A fitted model's guesses (not first-principles results)

ordered Y₂In₀.₅Ga₀.₅ (R3̄, #148) was studied in ML-r²SCAN, where its plasma frequency equals 1.88 eV.
AlIrSi₂ (P2/m, #10) was studied in ML-r²SCAN, where its plasma frequency equals 4.30 eV.
Ca₃Au₂Sn₃ (Cmcm, #63) was studied in ML-r²SCAN, where its plasma frequency equals 3.29 eV.
HfTaPtN (P-3m1) was studied in ML-r²SCAN, where its plasma frequency equals 4.15 eV.
ScPd₅Pt₆ (Immm, #71) was studied in ML-r²SCAN, where its plasma frequency equals 4.33 eV.
Hf₃ScTiSi₉Ge₄ (Amm2, #38) was studied in ML-r²SCAN, where its plasma frequency equals 3.71 eV.
Within ML-r²SCAN, TiCr₂C₂H (P3̄m1, #164) is found to have a plasma frequency of 2.47 eV.
ZrZn2 (P63/mmc) was studied in ML-r²SCAN, where its plasma frequency equals 2.70 eV.
Within ML-r²SCAN, Nb₄AuInC₂ (P6̄m2, #187) is found to have a plasma frequency of 3.54 eV.
LaNi₂Sn₃ (P6/mmm, #191) was studied in ML-r²SCAN, where its plasma frequency equals 4.14 eV.
Within ML-r²SCAN, Co₄RuGa₅ (I422, #97) is found to have a plasma frequency of 3.13 eV.
Within ML-r²SCAN, MgRe₃Tc₉BPt₃ (P4mm, #99) is found to have a plasma frequency of 4.21 eV.